Within ML-r2SCAN+rVV10, CuAu(101) [P4/mmm] covered by Fe(110) [Im-3m] is found to have a contact potential of -0.07 eV.
HfN(100) [Fm-3m] covered by YSi2(001) [I41/amd] was studied in ML-r2SCAN+rVV10, where its contact potential equals 2.37 eV.
Within ML-r2SCAN+rVV10, Co2MnSi(110) [Fm-3m] covered by Y4C5(100) [Pbam] is found to have a contact potential of -1.16 eV.
CoSi2(111) [Fm-3m] covered by NbC(100) [Fm-3m] was studied in ML-r2SCAN+rVV10, where its contact potential equals -1.50 eV.
Within ML-r2SCAN+rVV10, P6/mmm YSi2(10-11) on Fm-3m TaN(100) is found to have a contact potential of 1.03 eV.
P63/mmc MnBi(10-10) on Pm-3m TmAu(110) was studied in ML-r2SCAN+rVV10, where its contact potential equals 0.84 eV.
Within ML-r2SCAN+rVV10, Pd20Te7(11-20) [R-3] covered by MnBi(10-10) [P63/mmc] is found to have a contact potential of -0.38 eV.
Within ML-r2SCAN+rVV10, P63/mmc Nb2GaC(0001) on Pm-3m Ti3InN(100) is found to have a contact potential of 1.06 eV.
Within ML-r2SCAN+rVV10, P42/mnm RuO2(100) on Cmcm VB(010) is found to have a contact potential of 1.88 eV.
Within ML-r2SCAN+rVV10, NbIr(110) [P4/mmm] covered by Ni3Ge(100) [Pm-3m] is found to have a contact potential of 0.43 eV.
Within ML-r2SCAN+rVV10, Au(111) [Fm-3m] covered by In(101) [I4/mmm], coincidence cell 2 is found to have a contact potential of -1.27 eV.
Hf2Si(101) [I4/mcm] covered by Co2B(101) [I4/mcm] was studied in ML-r2SCAN+rVV10, where its contact potential equals 1.09 eV.
Within ML-r2SCAN+rVV10, Nb2AlC(0001) [P63/mmc] covered by TiSi2(010) [Fddd] is found to have a contact potential of -0.27 eV.
Within ML-r2SCAN+rVV10, ZrRh3(100) [Pm-3m] covered by HoAs(100) [Fm-3m] is found to have a contact potential of -0.80 eV.
PdCoO2(0001) [R-3m] covered by SrNb4O6(001) [P4/mmm], coincidence cell 2 was studied in ML-r2SCAN+rVV10, where its contact potential equals -1.87 eV.
CuAu(101) [P4/mmm] covered by Re(10-10) [P63/mmc] was studied in ML-r2SCAN+rVV10, where its contact potential equals -0.19 eV.
Au(100) [Fm-3m] covered by PdSb2(100) [Pa-3], coincidence cell 2 was studied in ML-r2SCAN+rVV10, where its contact potential equals -0.45 eV.
Fd-3m ZrW2(100) on Im-3m Li(110) was studied in ML-r2SCAN+rVV10, where its contact potential equals 0.84 eV.
Co2B(101) [I4/mcm] covered by ScPd3(111) [Pm-3m] was studied in ML-r2SCAN+rVV10, where its contact potential equals -0.01 eV.
AuSn(10-10) [P63/mmc] covered by Nb5B6(010) [Cmmm] was studied in ML-r2SCAN+rVV10, where its contact potential equals -0.28 eV.
P63/mmc Ti2AlC(0001) on P63/mmc Os(10-10), fit 4 was studied in ML-r2SCAN+rVV10, where its contact potential equals -0.45 eV.
Pd(100) [Fm-3m] covered by CuAl(10-1) [C2/m] was studied in ML-r2SCAN+rVV10, where its contact potential equals -0.86 eV.
Ni2Si(001) [Pnma] covered by Pd4Se(110) [P-421c] was studied in ML-r2SCAN+rVV10, where its contact potential equals 0.02 eV.
P4/mcc TaTe4(110) on P63/mmc Mo2GaC(0001) was studied in ML-r2SCAN+rVV10, where its contact potential equals -0.66 eV.